According to ML-r2SCAN+rVV10 with HSE06 band edges, rock-salt MgO(100)/cubic PbTiO<sub>3</sub>(100) has a band offset VBM(MgO) − VBM(PbTiO<sub>3</sub>) of -0.6 eV.

According to ML-r2SCAN+rVV10 with HSE06 band edges, orthorhombic LaInO<sub>3</sub>(001)/tetragonal SrHCl(001) has a band offset VBM(LaInO<sub>3</sub>) − VBM(SrHCl) of 0.0 eV.

According to ML-r2SCAN+rVV10 with HSE06 band edges, hexagonal PrBr<sub>3</sub>(10-10)/X<sub>1</sub>-La<sub>2</sub>SiO<sub>5</sub>(100) (remark: 4f levels left out) has a band offset VBM(PrBr<sub>3</sub>) − VBM(La<sub>2</sub>SiO<sub>5</sub>) of -0.8 eV.

According to ML-r2SCAN+rVV10 with HSE06 band edges, orthorhombic Ba<sub>2</sub>PdF<sub>6</sub>(100)/rhombohedral GeTe(11-20) has a band offset VBM(Ba<sub>2</sub>PdF<sub>6</sub>) − VBM(GeTe) of -3.2 eV.

At the ML-r2SCAN+rVV10 with HSE06 band edges level, orthorhombic AlO<sub>2</sub>H(100)/cubic GaP(110) shows a band offset VBM(AlO<sub>2</sub>H) − VBM(GaP) of -2.8 eV.

At the ML-r2SCAN+rVV10 with HSE06 band edges level, cubic CeO<sub>2</sub>(110)/tetragonal CuBSe<sub>2</sub>(110) shows a band offset VBM(CeO<sub>2</sub>) − VBM(CuBSe<sub>2</sub>) of -2.0 eV.

At the ML-r2SCAN+rVV10 with HSE06 band edges level, cubic Cs<sub>2</sub>TeBr<sub>6</sub>(100)/orthorhombic Sb<sub>2</sub>S<sub>3</sub>(100) shows a band offset VBM(Cs<sub>2</sub>TeBr<sub>6</sub>) − VBM(Sb<sub>2</sub>S<sub>3</sub>) of -0.2 eV.

According to ML-r2SCAN+rVV10 with HSE06 band edges, tetragonal ZrO<sub>2</sub>(001)/tetragonal Cu<sub>2</sub>HgSiTe<sub>4</sub>(110) has a band offset VBM(ZrO<sub>2</sub>) − VBM(Cu<sub>2</sub>HgSiTe<sub>4</sub>) of -3.8 eV.

At the ML-r2SCAN+rVV10 with HSE06 band edges level, P63mc InN(0001)A on I41/amd YVO4(100) shows a band offset VBM(InN) − VBM(YVO<sub>4</sub>) of 2.3 eV.

According to ML-r2SCAN+rVV10 with HSE06 band edges, Fm-3m Ar(100) on P21/m HfSe3(001), fit 2 has a band offset VBM(Ar) − VBM(HfSe<sub>3</sub>) of -5.4 eV.

According to ML-r2SCAN+rVV10 with HSE06 band edges, tetragonal BaCu<sub>2</sub>O<sub>2</sub>(100)/trigonal La<sub>2</sub>O<sub>3</sub>(0001) has a band offset VBM(BaCu<sub>2</sub>O<sub>2</sub>) − VBM(La<sub>2</sub>O<sub>3</sub>) of 1.5 eV.

According to ML-r2SCAN+rVV10 with HSE06 band edges, cubic Rb<sub>2</sub>Se(111)/tetragonal InGaP<sub>2</sub>(100) [zincblende (110)] has a band offset VBM(Rb<sub>2</sub>Se) − VBM(InGaP<sub>2</sub>) of 0.5 eV.

At the ML-r2SCAN+rVV10 with HSE06 band edges level, rhombohedral NaScO<sub>2</sub>(0001)/cubic BeS(110) shows a band offset VBM(NaScO<sub>2</sub>) − VBM(BeS) of 2.8 eV.

At the ML-r2SCAN+rVV10 with HSE06 band edges level, monoclinic Bi<sub>2</sub>In<sub>4</sub>S<sub>9</sub>(001)/InSe(0001) [P6<sub>3</sub>/mmc] shows a band offset VBM(Bi<sub>2</sub>In<sub>4</sub>S<sub>9</sub>) − VBM(InSe) of -0.3 eV.

According to ML-r2SCAN+rVV10 with HSE06 band edges, eulytite-type Bi<sub>4</sub>Ge<sub>3</sub>O<sub>12</sub>(100)/cubic GaAs(110), lattice match 2 has a band offset VBM(Bi<sub>4</sub>Ge<sub>3</sub>O<sub>12</sub>) − VBM(GaAs) of -2.4 eV.

According to ML-r2SCAN+rVV10 with HSE06 band edges, cubic PbS(100)/cubic RbCl(100) has a band offset VBM(PbS) − VBM(RbCl) of 3.3 eV.

At the ML-r2SCAN+rVV10 with HSE06 band edges level, cubic CaTe(100)/β-Mg<sub>2</sub>Si(110) shows a band offset VBM(CaTe) − VBM(Mg<sub>2</sub>Si) of -1.2 eV.

At the ML-r2SCAN+rVV10 with HSE06 band edges level, P42/nmc HfO2(100) on C2/c SnNb2O6(100) shows a band offset VBM(HfO<sub>2</sub>) − VBM(SnNb<sub>2</sub>O<sub>6</sub>) of -1.9 eV.

According to ML-r2SCAN+rVV10 with HSE06 band edges, rhombohedral NaHF<sub>2</sub>(01-12)/TiO<sub>2</sub>(100) [P4<sub>2</sub>/mnm] has a band offset VBM(NaHF<sub>2</sub>) − VBM(TiO<sub>2</sub>) of -2.9 eV.

At the ML-r2SCAN+rVV10 with HSE06 band edges level, Fmmm Cs2P3(111) on Pnma Ca2GeO4(101) shows a band offset VBM(Cs<sub>2</sub>P<sub>3</sub>) − VBM(Ca<sub>2</sub>GeO<sub>4</sub>) of 3.2 eV.

According to ML-r2SCAN+rVV10 with HSE06 band edges, orthorhombic AlGaN<sub>2</sub>(100) [wurtzite (11-20)]/tetragonal LaCuOS(101) has a band offset VBM(AlGaN<sub>2</sub>) − VBM(LaCuOS) of -1.2 eV.

At the ML-r2SCAN+rVV10 with HSE06 band edges level, tetragonal BiOF(001)/γ-Bi<sub>2</sub>MoO<sub>6</sub>(100) shows a band offset VBM(BiOF) − VBM(Bi<sub>2</sub>MoO<sub>6</sub>) of -0.3 eV.

At the ML-r2SCAN+rVV10 with HSE06 band edges level, tetragonal InGaP<sub>2</sub>(001) [zincblende (100)]/rhombohedral MgCN<sub>2</sub>(01-12) shows a band offset VBM(InGaP<sub>2</sub>) − VBM(MgCN<sub>2</sub>) of 2.1 eV.

According to ML-r2SCAN+rVV10 with HSE06 band edges, P-3m1 Ge2Sb2Te5(0001) on F-43m AlAs(110), fit 2 has a band offset VBM(Ge<sub>2</sub>Sb<sub>2</sub>Te<sub>5</sub>) − VBM(AlAs) of 0.6 eV.